Surrogate-model predictions

a Co2MnSi(111) (Fm-3m)/YAg(111) (Pm-3m) junction was studied in ML-r2SCAN+rVV10, where its work of separation equals 3.4 J m-2.
a HfH2(101) (I4/mmm)/ThSe2(101) (Pnma) junction was studied in ML-r2SCAN+rVV10 (remark: this method failed a lab check: work of separation), where its work of separation equals 0.88 J m-2.
Within ML-r2SCAN+rVV10, a PdTe2(0001) (P-3m1)/W2C(101) (Pbcn) junction is found to have a work of separation of 2.66 J m-2.
Within ML-r2SCAN+rVV10, Pm-3m NbIr3(110) on Cmcm AgCuS(010) (remark: this method failed a lab check: work of separation) is found to have a work of separation of 3.18 J m-2.
a Ti(10-11) (P63/mmc)/Sn(100) (I41/amd) junction was studied in ML-r2SCAN+rVV10, where its work of separation equals 3.01 J m-2.
Within ML-r2SCAN+rVV10, Fm-3m LaSb(100) on Fm-3m TiC(100) is found to have a work of separation of 1.13 J m-2.
a ScSi(010) (Cmcm)/InS(100) (Pnnm) junction was studied in ML-r2SCAN+rVV10 (remark: this method failed a lab check: work of separation), where its work of separation equals 1.49 J m-2.
Ir(111) on HfGeO4(001) (scheelite structure) was studied in ML-r2SCAN+rVV10 (remark: this method failed a lab check: a work of adhesion's change between two substrates), where its work of separation equals 1.08 J m-2.
Within ML-r2SCAN+rVV10, a ScRh3(111) (Pm-3m)/SrTiO3(100) (Pm-3m) junction (remark: this method failed a lab check: work of separation) is found to have a work of separation of 1.85 J m-2.
a Mo2C(101) (Pbcn)/NaBr(110) (Fm-3m) junction was studied in ML-r2SCAN+rVV10 (remark: this method failed a lab check: work of separation), where its work of separation equals 0.85 J m-2.
Within ML-r2SCAN+rVV10, P63/mmc Ti2InN(0001) on Pnma BaCO3(001) (remark: this method failed a lab check: work of separation) is found to have a work of separation of 0.4 J m-2.
a ZrRu(110) (Pm-3m)/Pt2Si(101) (I4/mmm) junction was studied in ML-r2SCAN+rVV10, where its work of separation equals 3.53 J m-2.
Within ML-r2SCAN+rVV10, an AcH2(111) (Fm-3m)/V3Si(111) (Pm-3n) junction is found to have a work of separation of 1.95 J m-2.
Pmn21 Cu2ZnSiS4(010) on R-3m CuAlO2(01-12) was studied in ML-r2SCAN+rVV10, where its work of separation equals 0.69 J m-2.
Im-3m Ta(100) on Pm-3m SmRh(100) was studied in ML-r2SCAN+rVV10, where its work of separation equals 4.87 J m-2.
Within ML-r2SCAN+rVV10, Pnma GdGaO3(001) on F-43m AlP(110) is found to have a work of separation of 2.07 J m-2.
a PdCoO2(01-12) (R-3m)/ZnTe(110) (F-43m) junction was studied in ML-r2SCAN+rVV10 (remark: this method failed a lab check: work of separation), where its work of separation equals 0.95 J m-2.
a W(110) (Im-3m)/KCuO2(110) (Cmcm) junction was studied in ML-r2SCAN+rVV10 (remark: this method failed a lab check: work of separation), where its work of separation equals 0.44 J m-2.
Within ML-r2SCAN+rVV10, a PdCoO2(01-15) (R-3m)/Pd(111) (Fm-3m) junction is found to have a work of separation of 2.64 J m-2.
Within ML-r2SCAN+rVV10, a WB2(0001) (P63/mmc)/YB12(111) (Fm-3m) junction is found to have a work of separation of 8.67 J m-2.
Within ML-r2SCAN+rVV10, P-31m CdAs2O6(10-10) on Pnma BaCl2(100) is found to have a work of separation of 0.47 J m-2.
Within ML-r2SCAN+rVV10, I41/amd LuPO4(110) on Pmn21 AgCu2PS4(110) is found to have a work of separation of 0.54 J m-2.
Within ML-r2SCAN+rVV10, Ce(111) deposited on NbB(111) (remark: this method has passed no lab check, and failed one on pairs that react) is found to have a work of separation of 3.44 J m-2.
P63/mmc Zr(0001) on I4/mcm Ta2Ni(110) was studied in ML-r2SCAN+rVV10, where its work of separation equals 4.55 J m-2.